CdAl2Te4 in F-43m, (110) surface; ML-r²SCAN+rVV10; ionization energy 5.51 eV